ML-r2SCAN+rVV10 gives the silver(100)/trigonal silica(10-11) interface, fit 2 (remark: this method failed a lab check) a work per unit area to separate the interface into two free surfaces of 1.56 J/m^2.
ML-r2SCAN+rVV10 predicts that the rhombohedral gallium oxide (0001)/BaCu2Se2(001) interface (remark: this method failed a lab check) has a work per unit area to separate the interface into two free surfaces of 1.28 J/m^2.
ML-r2SCAN+rVV10 predicts that the TaVO5(101)/niobium(110) interface (remark: this method failed a lab check) has a work per unit area to separate the interface into two free surfaces of 2.45 J/m^2.
ML-r2SCAN+rVV10 predicts that the CaZn2P2(0001)/lead selenide (111) interface (remark: this method failed a lab check) has a work per unit area to separate the interface into two free surfaces of 0.50 J/m^2.
ML-r2SCAN+rVV10 predicts that R-3m RbHoSe2(10-11) on P-6m2 WC(10-11), fit 2 (remark: this method failed a lab check) has a work per unit area to separate the interface into two free surfaces of 1.12 J/m^2.
ML-r2SCAN+rVV10 predicts that the potassium magnesium fluoride (100)/lutetium orthovanadate (110) interface (remark: this method failed a lab check) has a work per unit area to separate the interface into two free surfaces of 0.87 J/m^2.
ML-r2SCAN+rVV10 predicts that the strontium titanate (100)/molybdenum trioxide (100) interface (remark: this method failed a lab check) has a work per unit area to separate the interface into two free surfaces of 0.50 J/m^2.
ML-r2SCAN+rVV10 gives the ceria(110)/silicon(111) interface, fit 3 (remark: this method failed a lab check) a work per unit area to separate the interface into two free surfaces of 2.26 J/m^2.
ML-r2SCAN+rVV10 predicts that the red lead (100)/HfGeTe4(010) interface (remark: this method failed a lab check) has a work per unit area to separate the interface into two free surfaces of 0.32 J/m^2.
ML-r2SCAN+rVV10 gives P42/mnm IrO2(110) on Pm-3m LaAlO3(110) (remark: this method failed a lab check) a work per unit area to separate the interface into two free surfaces of 2.37 J/m^2.
ML-r2SCAN+rVV10 gives the germanium(100)/Sr2ZnN2(001) interface (remark: this method failed a lab check) a work per unit area to separate the interface into two free surfaces of 1.31 J/m^2.
ML-r2SCAN+rVV10 predicts that the pentatitanium trisilicide (10-10)/aluminum(111) interface (remark: this method failed a lab check) has a work per unit area to separate the interface into two free surfaces of 3.35 J/m^2.
ML-r2SCAN+rVV10 predicts that R-3c PrAlO3(11-20) on F-43m GaP(110) (remark: this method failed a lab check) has a work per unit area to separate the interface into two free surfaces of 1.42 J/m^2.
ML-r2SCAN+rVV10 gives the YIr2(111)/Ca4Bi2O(001) interface (remark: this method failed a lab check) a work per unit area to separate the interface into two free surfaces of 1.83 J/m^2.
ML-r2SCAN+rVV10 gives the niobium diarsenide (10-1)/CaNb2O4(010) interface (remark: this method failed a lab check) a work per unit area to separate the interface into two free surfaces of 1.14 J/m^2.
ML-r2SCAN+rVV10 gives the Ho2O2Se(0001)/potassium bromide (110) interface, fit 3 (remark: this method failed a lab check) a work per unit area to separate the interface into two free surfaces of 0.33 J/m^2.
ML-r2SCAN+rVV10 predicts that F-43m AlSb(110) on Fm-3m CsH(110) (remark: this method failed a lab check) has a work per unit area to separate the interface into two free surfaces of 0.94 J/m^2.
ML-r2SCAN+rVV10 predicts that the Sc3InN(100)/chromium monoboride (010) interface, fit 2 (remark: this method failed a lab check) has a work per unit area to separate the interface into two free surfaces of 4.08 J/m^2.
ML-r2SCAN+rVV10 predicts that Fm-3m Pd(111) on R-3m As(0001), fit 2 (remark: this method failed a lab check) has a work per unit area to separate the interface into two free surfaces of 2.24 J/m^2.
ML-r2SCAN+rVV10 predicts that P4/nmm ThOTe(001) on Fm-3m SrS(100) (remark: this method failed a lab check) has a work per unit area to separate the interface into two free surfaces of 0.35 J/m^2.
ML-r2SCAN+rVV10 predicts that the nickel monoaluminide (111)/ThIr5(0001) interface, fit 2 (remark: this method failed a lab check) has a work per unit area to separate the interface into two free surfaces of 4.92 J/m^2.
ML-r2SCAN+rVV10 gives the hexagonal gallium nitride (11-20)/lanthanum oxyorthosilicate (100) interface (remark: this method failed a lab check) a work per unit area to separate the interface into two free surfaces of 1.28 J/m^2.
ML-r2SCAN+rVV10 gives the bismuth triiodide (0001)/lutetium niobate (010) interface (remark: this method failed a lab check) a work per unit area to separate the interface into two free surfaces of 0.25 J/m^2.
ML-r2SCAN+rVV10 gives the scandium monosulfide (100)/silver indium telluride (110) interface (remark: this method failed a lab check) a work per unit area to separate the interface into two free surfaces of 0.71 J/m^2.